{"compound": "AgSe", "space_group": "C2/m", "method": "ML-r²SCAN+rVV10", "remark": "without LO-TO splitting", "highest phonon wavenumber at q = 0 (without LO–TO splitting) [cm^-1]": 213}
{"compound": "Hf₂TcIn", "space_group": "P4/mmm", "method": "ML-DFT (r2SCAN)", "remark": "without LO-TO splitting", "highest phonon wavenumber at q = 0 (without LO–TO splitting) [cm^-1]": 223}
{"compound": "Ta₄C₃O", "space_group": "Pm-3m", "method": "ML-DFT (r2SCAN)", "remark": "without LO-TO splitting", "highest phonon wavenumber at q = 0 (without LO–TO splitting) [cm^-1]": 590}
{"compound": "Rb3SrVCd2Cl12", "space_group": "Cm", "method": "ML-r²SCAN+U+rVV10", "remark": "without LO-TO splitting", "highest phonon wavenumber at q = 0 (without LO–TO splitting) [cm^-1]": 317}
{"compound": "Li₈PtO₆", "space_group": "R-3", "method": "ML-r²SCAN+U", "remark": "without LO-TO splitting", "highest phonon wavenumber at q = 0 (without LO–TO splitting) [cm^-1]": 657}
{"compound": "Ge₂O₃", "space_group": "R-3", "method": "ML-r²SCAN+rVV10", "remark": "without LO-TO splitting", "highest phonon wavenumber at q = 0 (without LO–TO splitting) [cm^-1]": 747}
{"compound": "PZT 25/75", "space_group": "I4mm", "method": "ML-r²SCANh", "remark": "without LO-TO splitting", "highest phonon wavenumber at q = 0 (without LO–TO splitting) [cm^-1]": 821}
{"compound": "Ag₂ZnSnSe₂S₂", "space_group": "Fmm2", "method": "ML-r²SCAN+rVV10", "remark": "without LO-TO splitting", "highest phonon wavenumber at q = 0 (without LO–TO splitting) [cm^-1]": 323}